Estimated by a model fitted to DFT

A complex of a Zr dopant on a Hf site and a Be dopant on a Hf site (Zr_Hf–Be_Hf) in HfO2 (Pca21) was studied in surrogate HSE06, where its binding energy (positive if they attract) (Be_Hf(-1) + Zr_Hf(0) → Be_Hf–Zr_Hf(-1)) equals 0.09 eV. Within ML-predicted HSE06, a complex of a vanadium dopant on a Si site and a Be dopant on a Si site in 4H-SiC (remark: shallow levels aren't counted) is found to have a transition level above valence band (-1/-2) of 1.96 eV.